Estimated by a model fitted to DFT

cubic magnesium oxide (Fm-3m), migration of the phosphorus interstitial, rock-salt, 1+ charge state by surrogate DFT (r2SCAN) => migration barrier 1.31 eV
cubic silicon carbide (F-43m), migration of the indium interstitial, 3C, 1+ charge state by estimated DFT (r2SCAN) => migration barrier 2.24 eV
cubic gallium phosphide (F-43m), diffusion of phosphorus-site arsenic via phosphorus vacancies, zinc-blende, 1+ charge state by ML-hybrid DFT (HSE06) => migration barrier 2.82 eV
ZnTe (F-43m), Hf migration by the interstitial mechanism, zinc-blende, charge +4 by ML-DFT (r2SCAN) => migration barrier 1.58 eV
Si3N4 (P63/m), Cr migration by the interstitial mechanism, β-phase, charge 0 by ML-estimated hybrid DFT (HSE06) => migration barrier 0.38 eV
tetragonal zirconia (P42/nmc), migration of the tungsten interstitial, tetragonal, 6+ charge state by estimated DFT (r2SCAN) => migration barrier 3.07 eV
GaSb (F-43m), Sc migration by the vacancy mechanism, zinc-blende, on Ga's site, paired with a vacancy of Ga, charge +1 by estimated DFT (r2SCAN) => migration barrier 1.7 eV
cubic titanium nitride (Fm-3m), diffusion of nitrogen-site niobium via nitrogen vacancies, rock-salt by surrogate DFT (r2SCAN) => migration barrier 3.79 eV